Surrogate-model predictions

estimated HSE06 predicts that a complex of a vacancy left by a missing Al atom and interstitial Cu at nearest-neighbour separation in sapphire (Al2O3) has a binding energy (attraction positive) for v_Al(-1) + Cu_i(+2) → v_Al–Cu_i(+1) of 3.64 eV.
ML-estimated HSE06 predicts that Y on Be's site next to interstitial Fe in α-BeO (remark: shallow levels aren't counted) has a transition level above valence band (+4/+3) of 1.03 eV.
ML-predicted hybrid DFT (HSE06) gives substitutional gallium on the zinc site neighboring an interstitial vanadium atom in zinc oxide a pairing energy (energy released on pairing) for Ga_Zn[+] + vanadium_i[+] -> (Ga_Zn–vanadium_i)[2+] of -0.59 eV.
estimated HSE06 gives a complex of vanadium in an interstitial position and a boron-on-hafnium substitution in ferroelectric orthorhombic hafnium oxide an association energy for B$_\text{Hf}$[−] + vanadium$_\text{i}$[0] ⇌ (B$_\text{Hf}$–vanadium$_\text{i}$)[−] (isolated defects minus complex) of 1.55 eV.
ML-estimated HSE06 gives a complex of a lithium atom occupying a gallium site and a Sn_Ga substitution in hexagonal GaN a binding energy of the neutral pair of 3.23 eV.
surrogate r2SCAN predicts that interstitially diffusing Nb [+1] in 4H-SiC has a diffusion barrier of 2.84 eV.
estimated HSE06 gives the Ba_Zr-Nb_Zr pair in monoclinic ZrO2 a reaction energy gain for Ba_Zr(-2) + Nb_Zr(+1) → Ba_Zr–Nb_Zr(-1) of 0.64 eV.
ML-predicted HSE06 predicts that Ga substituting for O next to an extra, interstitial H atom in zircon-type ZrSiO4 has a binding energy associated with Ga_O(-2) + H_i(+1) → Ga_O–H_i(-1) of 2.11 eV.
ML-predicted HSE06 predicts that Ga on Ge's site next to Y on Ge's site in hexagonal GeO2 (remark: shallow levels aren't counted) has a transition level above valence band (+1/0) of 1.37 eV.
ML-r2SCAN predicts that the -2 state of Cu substituting Zn and migrating via a Zn vacancy in ZnSe (zinc-blende) has a migration barrier of 1.3 eV.
surrogate HSE06 gives the first-neighbour pair formed by Ca occupying one In site and Ti substituting for In in bixbyite In2O3 a binding energy of the complex formed via Ca_In(+1) + Ti_In(+1) → Ca_In–Ti_In(+2) of 0.08 eV.
ML-HSE06 gives substitutional Sn on the Ga site next to Sn substituting for Ga in zinc-blende GaP a binding energy of the complex formed via Sn_Ga(+1) + Sn_Ga(+1) → Sn_Ga–Sn_Ga(+2) of -0.34 eV.
ML-predicted HSE06 gives the Pd_Si-N_i complex in diamond cubic Si (Fd-3m) a binding energy for all-neutral constituents of 1.4 eV.
ML-estimated r2SCAN gives the 0 state of C-site Br with an adjacent C vacancy in C (diamond-cubic) a long-range migration barrier of 8.71 eV.
ML-predicted HSE06 predicts that Mg on Sn's site next to P on Sn's site in rutile SnO2 (P42/mnm) (remark: shallow levels aren't counted) has an energy of the +1/0 transition above the valence band top of 0.8 eV.
ML-predicted HSE06 gives Zn substituting for Mg immediately neighbouring a single Ca atom replacing Mg in MgO (Fm-3m) a binding energy with the Fermi level at the valence band's top of 0.01 eV.
surrogate HSE06 predicts that the 1NN complex of Ge substituting for Si with one Y atom in place of a host Si atom in alpha-quartz SiO2 (P3221) has a binding energy at E_F = the conduction band's bottom of -0.58 eV.
ML-estimated r2SCAN predicts that the 0 state of the N interstitial in zinc-blende CdTe has a migration barrier of 0.84 eV.
surrogate HSE06 gives B on Zn's site next to O on S's site in zinc-blende ZnS (F-43m) a complex binding energy with E_F at the conduction band's bottom of 0.45 eV.
estimated r2SCAN predicts that Be(i) [0] in AlN (P63mc) (wurtzite) has a migration barrier of 1.3 eV.
ML-estimated HSE06 gives Ca at a B site paired with Si at a B site in cubic BAs a binding energy for all-neutral constituents of 1.77 eV.
ML-predicted HSE06 gives a nearest-neighbor pair of a vacancy on the Mo site and Si substituting for Mo in 2H-MoS2 (P63/mmc) (remark: shallow levels aren't counted) a transition level for -2/-3 relative to the VBM of 1.25 eV.
estimated HSE06 gives Li in place of one W atom paired with a Nb atom occupying a W site in bulk 2H-WSe2 a binding energy of the pair in charge state -2 of -0.11 eV.
ML-predicted HSE06 predicts that lanthanum in place of one hafnium atom paired with a Sr_Si substitution in hafnon (HfSiO4) has a binding energy (positive if they attract) (between neutral defects) of 1.16 eV.